Approximate values from a learned model:

Within ML-r²SCAN, a neutral Cu vacancy in KCu2Ge3 (P21/c) (Cu-rich) is found to have an E_form of 0.6 eV. BL ZrCl2 was studied in ML-r²SCAN+rVV10 (remark: this method failed a lab check), where its W_sep equals 0.25 J m-2.